Rough figures, taken from calculations and perturbed at random.

[approximate hybrid DFT (HSE06)] The energy barrier for migration within the (0 0 1) plane for In diffusing interstitially in wurtzite zinc oxide (P6₃mc, q = +3) (remark: r2SCAN's barrier changed by +0.34 eV from the smaller supercell to the larger, so it may not be converged in the cell's size) is about 1.93 eV.
The approximate hybrid DFT (HSE06) number for the E_m (3D) of Hf migration by the interstitial mechanism in SrTiO3 (I4/mcm, tetragonal, charge +3, unpaired electrons: 1) is about 3.06 eV.
If approximate hybrid DFT (HSE06) is used for vacancy-assisted diffusion of substitutional Sr on Sn sites in rutile tin dioxide (P4₂/mnm, q = -6) (remark: The guest and the vacancy have formal charges of one sign, so they may repel, and be kept together only by the definition), the resulting E_m (3D) is 2.28 eV.
What does approximate hybrid DFT (HSE06) give for the E_m along [0 0 1] of Li diffusing interstitially in wurtzite aluminum nitride (P6₃mc, q = +1)? about 1.60 eV.
Approximate DFT (r2SCAN) E_m along [0 0 1] for Na diffusing interstitially in α-quartz germanium dioxide (P3₁21, q = +1) (remark: 1 of the search's elastic bands or relaxations gave no result, which could hide a lower path): about 0.15 eV.
For the E_m (3D) of Cu migration by the interstitial mechanism in BN (F-43m, zinc-blende, charge +1), approximate DFT (r2SCAN) yields 0.4 eV.
Here the E_m (3D) for vacancy-assisted diffusion of substitutional Ag on Pt sites in fcc platinum (Fm3̄m) is given by approximate DFT (r2SCAN) as 1.03 eV.
The E_m (3D) obtained with approximate DFT (r2SCAN) for Ta migration by the interstitial mechanism in Sc2O3 (Ia-3, bixbyite, charge +5) (remark: r2SCAN's barrier changed by -0.33 eV from the smaller supercell to the larger, so it may not be converged in the cell's size) is about 3.1 eV.
For Hf diffusing interstitially in rutile titanium dioxide (P4₂/mnm, q = +4) (remark: In r2SCAN a form with the displaced host atom further from the guest, or the host further rearranged, lies up to 0.6 eV below the lowest compact form), the E_m along [0 0 1] expected from approximate DFT (r2SCAN) is about 1.8 eV.
When Co diffusing interstitially in rock-salt magnesium oxide (Fm3̄m, q = +1, unpaired electrons: 2) is treated with approximate hybrid DFT (HSE06), the E_m (3D) is about 0.68 eV.
The energy barrier for migration within the (0 0 1) plane for Al migration by the interstitial mechanism in GaN (P63mc, wurtzite, charge +3), according to approximate DFT (r2SCAN), is about 1.08 eV.
For Si diffusing interstitially in rhombohedral lithium tantalate (R3c, q = +4), the approximate DFT (r2SCAN) E_m (3D) is 2.76 eV.
System: vacancy-assisted diffusion of substitutional Pt on Ru sites in hcp ruthenium (P6₃/mmc); functional: approximate DFT (r2SCAN); energy barrier for migration within the (0 0 1) plane: 2.58 eV.
The approximate DFT (r2SCAN) functional places the E_m (3D) for vacancy-assisted diffusion of substitutional Nb on Ta sites in bcc tantalum (Im3̄m) at 0.9 eV.
For the E_m along [0 0 1] of Sb diffusing interstitially in rutile tin dioxide (P4₂/mnm, q = +5) (remark: In r2SCAN a form with the displaced host atom further from the guest, or the host further rearranged, lies up to 0.4 eV below the lowest compact form), approximate DFT (r2SCAN) yields 1.7 eV.
